MgBi5O9 (space group #1) by ML-r2SCAN+rVV10 and HSE06 → largest squared thickness coupling factor 16.66 %
TiMnO4 (space group #109) by ML-r2SCAN and HSE06 → largest squared thickness coupling factor 0.06 %